Learned estimates of DFT results for materials that may not exist (not calculations)

Li3IrH6 (#229), vacancy on the Ir sublattice, growth conditions most conducive to defect formation by ML-r2SCAN with HSE06 band edges (remark: further charges may be stable) -> formation energy with the Fermi level at midgap 2.36 eV
KBa2 (10-10) surface (#194) by ML-DFT (r2SCAN) -> E_vac − EF 2.22 eV
Sb(0001) on HfC(001) (rock salt structure) by ML-r2SCAN+rVV10 (remark: this method failed a lab check) -> reversible work per unit area to separate the interface into two free surfaces 0.70 J m⁻²
HfSiO4/Tc3Sr interface, with 4.5 interfacial O atoms per nm² by ML-DFT (r2SCAN) (remark: a learned potential made the glass) -> ideal work of separation with unrelaxed surfaces 2.02 J m⁻²
a-Si–Ga–O (18.5 at.% Si, 17.8 at.% Ga and 63.7 at.% O) by ML-r2SCAN+rVV10 (remark: a learned potential made the glass) -> ΔE_form -2.48 eV/atom
MgAlGaSe4 (#14), temperature: 300 by ML-r2SCAN+rVV10 -> isotopically pure average lattice thermal conductivity at 300 K (r2SCAN, BTE) 4.5 W/m-K
Si(110) contacted by ErBi, with Cl segregated at the interface by ML-DFT (r2SCAN) -> interface energy 0.33 J m⁻²
a-Si–La–O–N (29 at.% Si, 9.7 at.% La, 38.6 at.% O and 22.7 at.% N) by ML-DFT (r2SCAN) (remark: a learned potential made the glass) -> energy of formation per atom -2.38 eV/atom
amorphous FeLaB alloy (atomic ratio Fe:La:B = 90:4:6) by ML-DFT (r2SCAN) (remark: a learned potential made the glass; the modulus is about 15% above a fully relaxed glass's) -> Young's modulus E 125 GPa
β-Al1.25Ga0.75O3/β-In0.25Ga1.75O3 on a (001) β-Ga2O3 substrate by an ML model of a dielectric-dependent hybrid with spin–orbit coupling (remark: this method failed a lab check) -> valence band offset ΔEv (positive if lower in β-In0.25Ga1.75O3) -0.19 eV
SrBi2O4(100) [C2/m] on top of SrNb2O6(010) [P2_1/c] by ML-r2SCAN+rVV10 (remark: this method failed a lab check) -> work per unit area to separate the interface into two free surfaces 0.62 J m⁻²
K2Sr2PuO6 (#12) by ML-DFT (r2SCAN) -> G 28.3 GPa